Within ML-r²SCAN, a neutral O vacancy in Ba2NiAlAsO3 (P4/nmm, tetragonal) (O-rich) is found to have a ΔEf of 5.45 eV.
Within ML-r²SCAN+U, Ac3Cu2GeO9 (P-3m1) is found to have an E_f of -2.53 eV atom⁻¹.
Within ML-GW (G0W0 from r²SCAN), Sr5Zr4HfO15 (Cm, monoclinic) is found to have a predicted VBM–CBM gap of 5.82 eV.
LaMg2Ni9 (R-3m, rhombohedral) was studied in ML-r²SCAN, where its Drude plasma frequency equals 3.08 eV.
A N dopant on a S site in LaPS (Pnma, orthorhombic) (in the growth that favours it most) was studied in ML-r²SCAN with HSE06 band edges (remark: further charges may be stable), where its defect formation energy at mid-gap equals 2.43 eV.
Within ML-r²SCAN, the Pd5B2–InAlAs2 (001) interface is found to have an interfacial energy γ of 0.54 J m⁻².
Within ML-r²SCAN+rVV10 with HSE06 band edges, the TaRu (101) [P4/mmm]/SrSe (100) [Fm-3m] contact (remark: this method failed a lab check) is found to have an Ec − EF at the interface of 0.45 eV.
Y4Ir3TaO14 (R-3m) was studied in ML-r²SCAN, where its average linear thermal expansion coefficient at 300 K equals 7.3 ppm/K.
amorphous Ta93H7 at 3.050 g/cm³ was studied in ML-r²SCAN+rVV10 (remark: a learned potential made the glass), where its ΔE_form equals 0.45 eV atom⁻¹.
a Ga0.25Al0.75P/ZnS heterostructure (substrate: AlAs0.3125P0.6875(001)) was studied in ML-HSE06 + spin-orbit coupling (remark: this method failed a lab check), where its conduction band offset of the second layer with respect to the first layer equals 0.28 eV.
the crystalline TaVN2/Al2O3 interface was studied in ML-r²SCAN (remark: a learned potential made the glass), where its unrelaxed interfacial separation energy per unit area equals 1.73 J m⁻².
ZrSn2O6 (Cmmm) was studied in ML-r²SCAN, where its conduction-band effective mass equals 0.34 m_0.
The In–Sn antisite pair in Sc2InSn12 (Ccce, orthorhombic) (charge: 0) was studied in ML-r²SCAN, where its total energy change on exchanging the positions of two nearby atoms equals -0.08 eV.
amorphous Zr56Nb24Hf14Sr6 oxide was studied in ML-r²SCAN (remark: a learned potential made the glass), where its static dielectric constant equals 22.3.
Within ML-r²SCAN, TaNbGeSi3 (P4mm, tetragonal) is found to have a predicted VBM–CBM gap of 0.00 eV.
NiHfF6 (P2, monoclinic) was studied in ML-r²SCAN, where its ion-clamped dielectric constant equals 2.33.
Within ML-r²SCAN+rVV10, Re (0001) on top of tetragonal zirconia-type HfO2 (001) (remark: this method failed a lab check) is found to have a work of interfacial separation per unit area of 1.56 J m⁻².
K12Ti11RuSe30 (P1, triclinic) was studied in ML-r²SCANh, where its predicted VBM–CBM gap equals 1.24 eV.
TbLaNiZn (F-43m) was studied in ML-r²SCAN, where its Drude plasma frequency equals 4.10 eV.
Within ML-r²SCAN with HSE06 band edges, a K dopant on a Ba site in BaCa2(CO3)2F2 (Cmcm, orthorhombic) (remark: further charges may be stable) is found to have a (0/1−) CTL above the VBM of 1.58 eV.
The (110) surface plane of ZnAlCrS4 (P4122, tetragonal) was studied in ML-RPBE, where its DFT (RPBE) adsorption energy for O* equals 1.07 eV.
Within ML-r²SCAN+rVV10, Rb6SBr4 (Fdd2) (remark: without LO-TO splitting) is found to have a top zone-centre optical mode of 177 1/cm.
Within ML-r²SCAN+U, Cr2Cu6PbF18 (I41/acd, tetragonal) (remark: without LO-TO splitting) is found to have a top zone-centre optical mode of 561 1/cm.
Sr5P2O2 (P4/mmm) (temperature: 300) was studied in ML-r²SCAN+rVV10, where its directionally averaged lattice thermal conductivity κl at 300 K for a monoisotopic composition (Peierls–Boltzmann equation, r2SCAN) equals 2.33 W/m-K.